Machine-learning estimates, not calculations

When Pm-3m ZrIr$_3$ (100) grown on R-3c Zr$_3$O (10-11) is calculated with estimated r2SCAN+rVV10, the separation work is 5.33 J m⁻². When Cmcm YSi (111) grown on Fddd TiSi$_2$ (111) is calculated with estimated r2SCAN+rVV10, the separation work is 2.21 J m⁻². We ran estimated r2SCAN+rVV10 on Pmmn Cu$_3$Al (001) grown on Pm-3m BaSnO$_3$ (100) (remark: this method failed a lab check: work of separation) and found that its separation work is 2.07 J m⁻². When P4/mmm NbRu(101) on Pbam Ti9Se2(010) is calculated with estimated r2SCAN+rVV10, the separation work is 3.25 J m⁻².